A fitted model's guesses for known or invented materials (not calculations).

We ran ML-r2SCAN+rVV10 on the (11-26) surface of CuBi5Te2Pb2Se8 (R3) (from the bulk band edges) and found that its E_vac − E_CBM is 4.1 eV.
When Y3Nb2GaSi4Rh6 (No. 166) is calculated with ML-r2SCAN, the interband imaginary permittivity ε″ at 3 eV is 15.
When Zr5MnIr4 intermetallic (No. 123) is calculated with ML-r2SCAN, the reflectivity at 650 nm is 56 %.
When titanium rhodium germanide (TiRh3Ge2) (No. 62) is calculated with ML-r2SCAN, the D_calc is 10 g/cm^3.